{"compound": "Ti3C2Cl2/single-layer BiOI", "method": "ML-r2SCAN+rVV10 with HSE06 band edges", "remark": "this method failed a lab check", "Schottky barrier height for electrons [eV]": -0.11}
{"compound": "film of cubic Nb3Sn (110) on hexagonal AlN (10-10), lattice match 2", "method": "ML-r2SCAN+rVV10 with HSE06 band edges", "remark": "this method failed a lab check", "Schottky barrier height for electrons [eV]": 2.44}
{"compound": "Bi2ZrTiO7", "space_group": "P41, No. 76", "method": "ML-r2SCAN and HSE06", "ion-clamped dielectric constant": 5.20}
{"compound": "a-SiO2 covered by Sr3Nb", "method": "ML-r2SCAN", "remark": "a learned potential made the glass", "unrelaxed W_sep [J/m2]": 2.99}
{"compound": "TaC (100)/single-layer SnS2", "method": "ML-r2SCAN+rVV10 with HSE06 band edges", "remark": "this method failed a lab check", "Schottky barrier height for electrons [eV]": 0.14}
{"compound": "LiMnZn6", "space_group": "P4/mmm, No. 123", "method": "ML-r2SCAN", "intraband plasma energy at the r2SCAN level [eV]": 5.81}
{"compound": "amorphous Nb69Mg21Y10 oxynitride with 40% N", "method": "ML-r2SCAN with HSE06's shift", "remark": "a learned potential made the glass; this method failed a lab check", "predicted Tauc gap [eV]": 3.17}
{"compound": "In (101)/LaOCl (001) (matlockite structure) stack", "method": "ML-r2SCAN+rVV10 with HSE06 band edges", "Schottky barrier height for electrons [eV]": 1.45}
{"compound": "MgHgSi2As4", "space_group": "I-4, No. 82", "system": "H interstitial (H_i)", "method": "an ML model of the study of a defect (r2SCAN, against HSE06's band edges)", "remark": "further charges may be stable", "defect formation energy (DFE) with E_F at the center of the band gap, under defect-favoring growth conditions [eV]": 1.46}
{"compound": "C17Ca14FNO2", "space_group": "P-1, No. 2", "method": "ML-r2SCAN+rVV10", "hole effective mass m_h* [m₀]": 2.77}
{"compound": "Sr2Ir3Si5", "space_group": "Ibam", "method": "ML-r2SCAN", "predicted energy gap [eV]": 0.00}
{"compound": "BaTiO3/Sr0.5Pb0.5Sn0.75Ti0.25O3 heterojunction on a (001) Ba0.5Pb0.5Hf0.25Sn0.75O3 substrate", "method": "an ML model of a dielectric-dependent hybrid+SOC", "remark": "this method failed a lab check", "conduction band offset ΔE_c (positive if lower in BaTiO3) [eV]": 1.15}
{"compound": "Rb3Sr2SbO6", "space_group": "C2/m", "method": "ML-r2SCAN", "hole effective mass m_h* [m₀]": 4.2}
{"compound": "Y3MgC3 (210) surface", "space_group": "Pmma, No. 51", "method": "ML-r2SCAN+rVV10", "workfunction [eV]": 3.03}
{"compound": "Bi3As2Se2 (01-18) surface", "space_group": "R-3m, No. 166", "method": "an ML model of the study of adsorption in HSE06 (starting from r2SCAN's structures)", "Cl adsorption energy (HSE06) [eV]": -0.53}
{"compound": "a-Al2O3 covered by IrSi", "method": "ML-r2SCAN", "remark": "a learned potential made the glass", "unrelaxed W_sep [J/m2]": 1.61}
{"compound": "tetragonal MgSb2O6 (001)/monoclinic V2O5 (001)", "method": "ML-r2SCAN+rVV10 with HSE06 band edges", "valence band offset ΔE_v (positive if lower in V2O5) [eV]": 1.31}
{"compound": "amorphous SiO2/HfO2 stack with a layer of vanadium oxide at a cation areal density of 3.6×10¹⁴ cm⁻²", "method": "ML-r2SCAN", "remark": "a learned potential made the glass; this method failed a lab check; the HfO2 is largely crystalline", "V_th shift [V]": -0.233}
{"compound": "hexagonal CaTa4O11 (10-12)/trigonal CaMg2Sb2 (0001)", "method": "ML-r2SCAN+rVV10 with HSE06 band edges", "valence band offset ΔE_v (positive if lower in CaMg2Sb2) [eV]": -4.06}
{"compound": "LaY3Te6 (30-1) surface", "space_group": "P21/m, No. 11", "system": "from the bulk band edges", "method": "ML-HSE06", "valence band maximum below the vacuum level [eV]": 5.60}
{"compound": "SrCaTeSe", "space_group": "P4/nmm, No. 129", "system": "temperature: 300", "method": "ML-r2SCAN", "isotopically pure average lattice thermal conductivity at 300 K (r2SCAN, BTE) [W/mK]": 6.2}
{"compound": "LaAlO3/LaGaO3 on SrTiO3(001)", "method": "an ML model of a dielectric-dependent hybrid+SOC", "remark": "this method failed a lab check", "valence band offset ΔE_v (positive if lower in LaGaO3) [eV]": 0.14}
{"compound": "ZnCoSnO4", "space_group": "Imma", "system": "at 300 K", "method": "ML-r2SCAN+U", "phonon thermal conductivity of the isotopically pure crystal [W/mK]": 19.7}
{"compound": "Cs2Bi4S7", "space_group": "P21/m, No. 11", "method": "ML-r2SCAN", "ΔH_f [eV atom⁻¹]": -0.75}